Estimated by a model fitted to DFT

{"compound": "wurtzite ZnO", "system": "nearest-neighbor pair of Mn in place of one Zn atom and Mg substituting for Zn", "method": "ML-HSE06", "remark": "shallow levels aren't counted", "transition level above valence band (+1/0) [eV]": 0.97}